ML estimates.

ML-r²SCAN run on CaYbC2Br (P-1, No. 2) finished: ΔH_f = -0.89 eV atom⁻¹
ML-r²SCAN run on Sr7Pd (Fm-3m), (110) surface finished: γ_surf = 0.39 J m-2
ML-HSE06 run on Ba2Sc2Sn3Se11 (Pnna, No. 52) finished: high-frequency dielectric constant = 7.00
an ML model of a calculation of effective masses (r2SCAN on HSE06's structure, without spin-orbit coupling) run on Mg8Te7S (F-43m) finished: mean hole effective mass m_h* = 1.09 m_0